Estimates, from a fitted model

# ML-estimated band gap energy [electron volts]
Rh0.67Se1.9Te0.1: 0.66
rhombohedral RbDySe3O8 (R-3): 4.41
RbGaF4: 8.35
Ba1.6308Sr0.1812H2.618Br: 3.09
Sn0.89Mn0.11O2: 3.49
Cs2Sn3(AsS5)2: 2.38
Na2Ge2Te5: 1.01
Cd0.02Mn0.98Se: 3.16
cubic NaB1.4N0.6Sb3O11 (Pn-3): 3.53
hexagonal ZnOAs0.002P0.018 (P63mc): 3.29
monoclinic IrI3 (iridium(III) iodide) (C2/m): 1.49
GaSiSe0.96O0.04: 1.84
Lu0.71Dy0.29VO4: 3.64
Ce0.85Nd0.15Fe4P12: 0.12
Mg0.86Eu0.14S: 2.97
LaP2BiO8: 4.81
KTi1.84V0.16F7 (P2/m): 5.04
AgInSnS4: 1.57
KCaH3: 5.06
RbAlSe2: 3.53
tetragonal CaNd2CdS5 (I4/mcm): 2.36
ZrV2S7: 0.87
AgP12Bi3: 0.57